All values below are estimates from a machine-learned model of what the named method would give, not calculations or measurements. Some random noise has been added.

In this work, the binding energy (neutral pair relative to its separate neutral parts, positive if bound) for the nearest-neighbour configuration of an extra Ru atom between lattice sites and an interstitial N atom in SiGe (F-43m) at the surrogate HSE06 level is 1.7 eV.
In surrogate HSE06, the interstitial trapping energy associated with a vacant site bordered by four Be in substitutional positions in Si with interstitial Zr attached (remark: all defects neutral) is about 2.34 eV.
Checked the surrogate r2SCAN interface segregation energy (referenced to the dopant inside the semiconductor, negative if the best interface site attracts it) for the N-on-Si substitution at the Si(111) face beneath a layer of ZrCu5 (remark: an idealized interface) and got about -3.1 eV.
With exchange and correlation described by surrogate HSE06, the overall cluster binding energy (all species neutral, positive when more stable than the fully separated parts) for a single GaP2V defect in Si (Fd-3m) is 4.58 eV.
Within surrogate r2SCAN, the relaxed work of separation for the Pt(111)/Pt-ended delafossite-type PtCoO2(0001) junction incorporating H impurities at 1.0e15 cm⁻² (remark: not checked against measurements) comes to about 1.94 J/m2.
Question: For Al(111) on Ti-ended aluminium diboride-type TiB2(0001) with S at an areal density of 14.4 nm^-2 trapped beneath the film (remark: this method has passed no lab check, and failed one on pairs that react), what is the relaxed film-substrate work of separation in surrogate r2SCAN+rVV10? Answer: about 2.3 J/m².
Modelling Hf at an interstitial site paired with one Na atom in place of a host Zn atom at nearest-neighbour distance in wurtzite ZnO with surrogate HSE06, one finds that the pair binding energy (energy of the isolated neutral defects minus that of the neutral pair) is 4.4 eV.
Question: For interstitial S where Ta2Si meets Si(001) (remark: an idealized interface), what is the best-site segregation energy in surrogate r2SCAN? Answer: -3.0 eV.
The surrogate HSE06 data give the pair binding energy (neutral charge states, negative if unbound) for Ta at a site normally held by Ge immediately neighbouring a single C atom replacing Ge in germanium as about 1.29 eV.
Going by surrogate HSE06, the interstitial-to-cluster binding energy for a dopant-vacancy complex of composition Sn3V in silicon after capturing an extra Cu atom between lattice sites (remark: all defects neutral) should be 2.2 eV.
The value we adopt for the surrogate r2SCAN work of adhesion (energy per area to part the interface into relaxed surfaces, leaving the impurity where the energy is lower) of a film of Nb(110) on MgO(001) (rock salt structure) with S at an areal density of 7.1 nm^-2 at the interface (remark: not checked against measurements) is 0.3 J/m².
Using surrogate r2SCAN, we find that the relaxed separation energy per unit area for a layer of W(110) on a substrate of molybdenum disilicide-type WSi2(110) with F at a coverage of 0.60 ML sandwiched between them (remark: not checked against measurements) is 0.80 J/m2.
The work of separation after relaxation obtained with surrogate r2SCAN+rVV10 for the Mo(110)/baddeleyite-type HfO2(111) boundary decorated with H impurities at 6.2e14 cm⁻² (remark: this method failed a lab check: a work of adhesion's change between two substrates) is 1.2 J/m².
Surrogate r2SCAN puts the dopant segregation energy (best interface site relative to the semiconductor interior, negative if the interface is preferred) for Zr5Ge3 on Ge(111) with Mn at an interstitial site at the interface (remark: an idealized interface) at -3.30 eV.
The table lists the surrogate HSE06 defect binding energy (pair and separate parts all uncharged, positive means bound) for the nearest-neighbour configuration of the Nb interstitial and Cl on the Si sublattice in silicon as about 2.3 eV.
For the Pt3Si (cementite type)/Ge(001) interface with interstitial Hf (remark: an idealized interface), the interfacial segregation energy expected from surrogate r2SCAN is -2.3 eV.
